Estimates, from a fitted model

For each compound: ML-estimated forbidden gap [eV]; ML-estimated melting temperature T_m [K]; ML-estimated Debye temperature [K]; ML-estimated thermal conductivity [W/(m K)]; ML-estimated rigidity modulus [GPa]
NaLaP2S5.94Se0.06 is 3.13 1100 251 0.95 16.2
Ge7.6Si0.4S8.1 is 1.68 870 272 1.59 21.3
Nb2Al2PtO10 is 2.71 1800 557 3.36 92
Mn2CoCuC4O6 is 2.66 1100 374 2.90 26.5
Ag0.4K0.6Cl is 4.30 720 199 0.90 9.4
GaKS2 is 3.65 1200 249 2.77 14.3
Cl4PdRb2 is 1.94 750 163 1.15 7.4
RuGe2 is 0.36 1500 444 6.1 92
CrBr2.95Mg0.05 is 1.62 820 177 1.30 12.1
La3W(BrO2)3 is 3.58 1700 282 1.41 39.0
TmCrTe3 is 0.09 1400 201 1.16 25.1
Mg0.85Pb0.15Ta2O6 is 4.14 2000 480 3.77 91
K2Ga2GeSe6 (space group #9) is 2.34 950 183 0.82 11.8
Li3TaS4 is 3.29 1100 238 2.26 11.7
Nd2CoIrO6 is 0.36 1800 340 2.91 48.6
Na4Mn(AsSe3)2 is 1.80 780 192 0.87 12.1
Cr1.8Cu0.4S2.6 is 0.95 1500 357 2.17 38.6
SrMnSnO4 is 2.63 1800 430 2.79 60
MgBi2O5.52Se0.48 is 3.20 1200 302 1.45 37.1
FeCu2B6S6O30 is 3.19 880 428 4.36 27.9
Cs0.38Rb0.62PdF3 is 2.74 1000 260 2.47 23.4
EuAl2S4 (europium thioaluminate) is 2.98 1600 303 1.95 25.0
ScAg(SnSe3)2 is 1.05 1100 186 0.65 17.5
La9Sb5Se5 (space group #85) is 0.62 2000 224 1.69 30.9
K2ZnSbHSe4 is 2.19 790 165 0.65 9.3
Cs3.94K0.06HgSe4HO0.5 is 1.76 740 114 0.340 6.8
Nd3S(ClO2)3 is 5.41 1500 317 1.53 33.6
Ba4Sb3O8Cl is 3.20 1400 234 1.24 21.1
Si0.6Ge0.4Se2 is 2.32 1000 199 2.03 13.7
Tm0.1Ho0.9BiO3 is 2.98 1600 295 1.17 45.6
Tm2Co2Se2O3 is 1.38 1700 265 2.50 43.0
CuSbPbO1.11Se1.89 is 1.08 920 180 0.57 20.0